ML-RPBE predicts that a BaAu3Sn(211) slab in P4/nmm has an adsorption energy of S by RPBE of -0.86 eV.